Machine-learning estimates, not calculations

{"formula": "CoSi₂(111) (Fm3̄m) grown on GdNbO₄(110) (C2/c)", "xc": "ML-predicted r2SCAN+rVV10", "remark": "this method failed a lab check: work of separation", "ideal work of separation [J/m²]": 0.93}
{"formula": "Y₂C(0001) (R3̄m) grown on ZnO(101̄0) (P6₃mc)", "xc": "ML-predicted r2SCAN+rVV10", "remark": "this method failed a lab check: work of separation", "ideal work of separation [J/m²]": 3.1}
{"formula": "RuO₂(100) (P4₂/mnm) grown on IrO₂(101) (P4₂/mnm)", "xc": "ML-predicted r2SCAN+rVV10", "ideal work of separation [J/m²]": 3.07}
{"formula": "RbNdSe₂(0001) (R3̄m) grown on CaMg₂As₂(0001) (P3̄m1)", "xc": "ML-predicted r2SCAN+rVV10", "ideal work of separation [J/m²]": 0.29}